Learned estimates of DFT results for materials that may not exist:

We ran ML-r2SCAN on a single iron impurity atom in face-centered cubic palladium and found that its solution energy referenced to the solute's elemental chemical potential is -0.81 eV.
We ran ML-r2SCAN on orthorhombic Cr3Hg2LaS8 (I222, no. 23) (at 300 K) and found that its lattice thermal conductivity κ_pure of isotopically pure material is 1.61 W/mK.
We ran ML-r2SCAN on the RhSn/BeTe(001) interface and found that its energy per unit interface area is 0.94 J/m2.
We ran ML-r2SCAN on a neutral titanium vacancy (VTi) in monoclinic O8P2SrTi (C2/c, no. 15) (Ti-rich) and found that its E_f is 15.96 eV.
When monoclinic HgN2Sn (P21/c, no. 14) is calculated with ML-HSE06, the high-frequency dielectric constant is 7.28.
When hexagonal KRbS4Sc2 (P-6m2, no. 187) is calculated with ML-r2SCAN+rVV10, the valence-band hole effective mass is 0.93 m0.
When W(110) in contact with TaC(110) is calculated with ML-r2SCAN+rVV10 (remark: this method failed a lab check), the work of separation is 5.40 J/m2.
We ran ML-r2SCAN+rVV10 with HSE06 band edges on monolayer PtS2 on TiC(100) (remark: this method failed a lab check) and found that its n-type Schottky barrier is 0.72 eV.